Surrogate-model predictions

Crystal & Theory & Remark & Work per unit area to separate the interface into two free surfaces [J/m2] \\
\hline
W(110) (Im-3m) on trigonal PbSb$_{2}$O$_{6}$(11-20) & ML-estimated r2SCAN+rVV10 & this method failed a lab check: work of separation & 3.39 \\